Estimated by a model fitted to DFT

Calculations on Fm-3m Li2S(110) covered by R-3m NaInSe2(10-14) with ML-predicted r2SCAN+rVV10 yield a work per unit area to separate the interface into two free surfaces of 0.7 J/m2.